Machine-learning estimates, not calculations

| crystal | space group | system | functional | migration barrier [eV] |
|---|---|---|---|---|
| tetragonal ZrO$_2$ | P4$_2$/nmc, no. 137 | Ge hopping between interstitial positions, 4+ charge state | surrogate r2SCAN | 2.49 |
| Ga2O3 | C2/m | P migration by the vacancy mechanism, β-phase, on O's site, paired with a vacancy of O, charge -1 | surrogate r2SCAN | 3.77 |